Surrogate-model predictions

estimated HSE06 gives a nearest-neighbor pair of interstitial H and interstitial Fe in diamond cubic Si [Fd-3m] a binding energy (positive if they attract) (between neutral defects) of 1.61 eV. ML-HSE06 predicts that the As_Al-V_O pair in θ-Al2O3 (remark: shallow levels aren't counted) has a -1/-2 level relative to the VBM of 5.6 eV. ML-predicted r2SCAN gives mobile interstitial Au with charge +1 in ZrO2 [P42/nmc] (tetragonal) a diffusion barrier of 1.51 eV. ML-HSE06 gives interstitial Cu in the first coordination shell of Zr on the Hf sublattice in polar orthorhombic HfO2 an energy lowering upon pairing, Zr_Hf(0) + Cu_i(+3) → Zr_Hf–Cu_i(+3) of 0.06 eV. surrogate HSE06 predicts that a complex of a Ca_Sn substitution and a Ta atom occupying a Sn site in rutile SnO2 has a binding energy for Ca_Sn(0) + Ta_Sn(+1) → Ca_Sn–Ta_Sn(+1) of 0.58 eV. estimated HSE06 gives the V_In-N_i pair in ZB InP a E_B (neutral) of 1.98 eV. surrogate r2SCAN predicts that Pd substituting Si and migrating via a Si vacancy in NiSi2 [Fm-3m] (fluorite-type) has an energy barrier for diffusion (excluding formation) of 1.87 eV. surrogate HSE06 predicts that the nearest-neighbour configuration of substitutional B on the Ge site and the F_i defect in germanium has a binding energy of the -2 complex of -0.2 eV. ML-r2SCAN predicts that Ta migration by the interstitial mechanism in AlN [P63mc] (wurtzite, charge +5) has a long-range migration barrier of 2.23 eV. surrogate HSE06 gives a nearest-neighbor pair of tantalum substituting for gallium and scandium at an indium site in In0.5Ga0.5As, with In and Ga in alternate (001) planes (the real alloy is mostly random) a pair binding energy (Sc_In(0) + Ta_Ga(+1) → Sc_In–Ta_Ga(+1)) of 0.04 eV. ML-estimated HSE06 predicts that Sb on Ge's site next to Y on Ge's site in quartz-type GeO2 has a fixed-charge binding energy (q = 0) of 0.89 eV. ML-HSE06 predicts that the P_O substitutional defect and substitutional F on the O site side by side in InGaZnO4 [P2/m] (an ordered alloy) has an energy lowering upon pairing, F_O(+1) + P_O(-1) → F_O–P_O(0) of 0.64 eV. ML-HSE06 gives a nearest-neighbor pair of an extra, interstitial Li atom and a Hf atom occupying a Zn site in zinc-blende ZnTe (remark: shallow levels aren't counted) a position of the +3/+1 level above the VBM of 1.06 eV. estimated HSE06 gives a zirconium atom occupying a calcium site paired with a fluorine interstitial in cubic CaF2 a binding energy (positive if they attract) (Zr_Ca(+1) + F_i(-1) → Zr_Ca–F_i(0)) of 0.8 eV. estimated r2SCAN predicts that Ta migration by the interstitial mechanism in BAs [F-43m] (zinc-blende, charge +3) has a migration barrier of 2.49 eV. ML-predicted DFT-HSE06 gives Ga on Si's site next to vanadium (V, which isn't a vacancy) on Si's site in 4H-SiC [P63mc] a binding energy (positive if they attract) (Ga_Si(-1) + vanadium_Si(+1) → Ga_Si–vanadium_Si(0)) of 0.61 eV. surrogate HSE06 gives the N vacancy paired with an extra, interstitial O atom in β-Si3N4 [P63/m] a stabilization energy of the pair in v_N(+1) + O_i(0) → v_N–O_i(+1) of 2.93 eV. estimated HSE06 gives interstitial bromine diffusion in AlAs [F-43m] (zinc-blende, charge -1) an activation energy for migration of 1.13 eV. ML-HSE06 gives substitutional Nb on the Ti sublattice next to a Zn_Ti substitution in anatase TiO2 [I41/amd] (remark: shallow levels aren't counted) a transition level above valence band (+2/+1) of 0.62 eV. ML-estimated HSE06 gives the Na_Mg-P_O complex in MgO [Fm-3m] a E_B (neutral) of 2.62 eV. estimated HSE06 predicts that Hf on Si's site next to Si on O's site in α-quartz SiO2 has a binding energy (positive if they attract) (Hf_Si(0) + Si_O(+3) → Hf_Si–Si_O(+3)) of 2.59 eV. ML-HSE06 predicts that the Nb_Zn substitutional defect adjacent to N on the O sublattice in wurtzite ZnO has a binding energy in the neutral charge state of 2.31 eV. estimated r2SCAN predicts that the Zr_Be–V_Be complex, q = 0 in wurtzite BeO has a migration energy of 2.45 eV. surrogate HSE06 gives a nearest-neighbor pair of N at a C site and F substituting for C in diamond a binding energy (positive if they attract) (F_C(0) + N_C(0) → F_C–N_C(0)) of 4.98 eV. ML-HSE06 predicts that Te on N's site next to interstitial Cl in orthorhombic Si2N2O (remark: shallow levels aren't counted) has a 0/-2 level relative to the VBM of 5.36 eV. ML-estimated HSE06 gives a single Sc vacancy directly beside S substituting for O in cubic Sc2O3 [Ia-3] a binding energy (positive if they attract) (S_O(+2) + v_Sc(0) → S_O–v_Sc(+2)) of 5.3 eV. ML-predicted HSE06 predicts that Mg substituting for Ti next to interstitial Cr in tetragonal SrTiO3 [I4/mcm] has a binding energy (attraction positive) for Mg_Ti(-2) + Cr_i(+3) → Mg_Ti–Cr_i(+1) of 0.66 eV. ML-predicted HSE06 predicts that the N_B-Re_B pair in h-BN [P63/mmc] has a pair binding energy (N_B(0) + Re_B(0) → N_B–Re_B(0)) of 1.75 eV. ML-estimated HSE06 gives Cd on Ga's site next to Y on Ga's site in wurtzite GaN a pair binding energy (Cd_Ga(0) + Y_Ga(0) → Cd_Ga–Y_Ga(0)) of 0.04 eV. estimated HSE06 predicts that the Cl_Se substitutional defect next to Mg substituting for W in bulk 2H-WSe2 has a pair binding energy at total charge +1 of 1.18 eV. surrogate r2SCAN gives W_i [+3] in bixbyite In2O3 a rate-limiting migration barrier of 1.73 eV. ML-estimated HSE06 predicts that the Mg_Ga substitutional defect immediately neighbouring an extra Fe atom between lattice sites in zinc-blende GaP has a binding energy with the Fermi level at the valence band's top of 0.61 eV.